Compound  Symmetry  Case  Functional  Remark  Result
amorphous SiO2/HfO2 stack with an oxide layer whose cations are 50% cesium and 50% technetium  -  -  ML-DFT-r2SCAN  a learned potential made the glass; this method failed a lab check; the HfO2 is largely crystalline  threshold shift -1.22 V
inverse trirutile Cr2O6Te(001) surface  -  -  ML-BEEF-vdW, on RPBE's structures  -  adsorption energy of COOH by BEEF-vdW -1.0 eV
Mg8ScGaO12  P63/mmc  -  ML-HSE06 with spin-orbit coupling  -  estimated band gap 4.0 eV
cubic In7Mg24O32V  Pm-3m  -  ML-r2SCAN+U  -  estimated band gap 0.3 eV
amorphous Sr45Ga29Fe26 oxide  -  -  ML-r2SCAN with HSE06's shift  a learned potential made the glass; this method failed a lab check  estimated Tauc gap 4.1 eV
VRh contact on cadmium selenide (10-10)  -  -  ML-r2SCAN with HSE06 band edges  this method failed a lab check  electron barrier -0.1 eV
monoclinic Al3Ba3Mg2O19Sb3  C2/c  -  ML-DFT-r2SCAN  -  static dielectric constant 11
B11Co39Ni27P23 metallic glass  -  -  ML-DFT-r2SCAN  a learned potential made the glass  density 7.5 g/cm³
cubic gallium phosphide (110)/tetragonal tungsten trioxide (001)  -  -  ML-r2SCAN+rVV10  this method failed a lab check  work of separation 0.6 J/m²
orthorhombic CaGe2Tc2  Imma  -  ML-DFT-r2SCAN  -  plasma frequency 2.8 eV
BaMg3CdTe5  P213  (100) surface, from the bulk band edges  ML-DFT-HSE06  -  ionization energy 5.9 eV
triclinic Bi2O5Zr  P-1  -  ML-r2SCAN+rVV10  -  estimated band gap 2.6 eV